{"compound": "ZrAs", "space_group": "Fm-3m, No. 225", "system": "(111) face", "method": "ML-DFT (r2SCAN)", "work function Φ [eV]": 3.55}
{"compound": "YNbC2", "space_group": "R-3m, No. 166", "system": "(01-12) face", "method": "ML-DFT (r2SCAN)", "work function Φ [eV]": 3.22}